# ML estimates (not first-principles results)

Q: What does ML-r2SCAN with HSE06 band edges give for the Nb3Ga/α-Ga2O3(0001) metal-semiconductor junction (remark: this method failed a lab check)?
A: The n-type SBH is 0.60 eV.

Task: estimate the ML-r2SCAN with HSE06 band edges result for the Er5Ga3/SiGe(100) metal-semiconductor junction (remark: this method failed a lab check; 4f levels left out).
Answer: n-type SBH 0.29 eV

Task: estimate the ML-r2SCAN with HSE06 band edges result for the AgZn/α-Ga2O3(0001) metal-semiconductor junction (remark: this method failed a lab check).
Answer: n-type SBH 1.11 eV

Task: estimate the ML-r2SCAN with HSE06 band edges result for the MoRh3/H-terminated diamond(110) metal-semiconductor junction (remark: this method failed a lab check).
Answer: n-type SBH 4.81 eV